These notes report only estimates from a machine-learned model of what the named methods would give, not calculations or measurements. Some random noise has been added.

For the dopant segregation energy of one boron atom in place of a host Ge atom at the interface of Ge (111) with an overlayer of Bi (arsenic type) (remark: an idealized interface), surrogate DFT (r2SCAN) yields 0.2 eV.
For the binding energy Eb for neutral defects (energy cost of separating the pair) of As on O's site next to S on O's site in ZrSiO4 (I41/amd), surrogate hybrid DFT (HSE06) yields 0.1 eV.
Going by surrogate DFT (r2SCAN), the relaxed film-substrate work of separation for the Pd (111)/Ta₂C (011̄2) (anti-CdI2 structure) interface with nitrogen at an areal density of 13.3 nm^-2 (remark: not checked against measurements) should be about 1.12 J/m².
For reference, the surrogate hybrid DFT (HSE06) binding energy (positive if they attract) (between neutral defects) for a Ca–Sb defect pair (Ca_Si–Sb_Si) in Si-I is 2.1 eV.
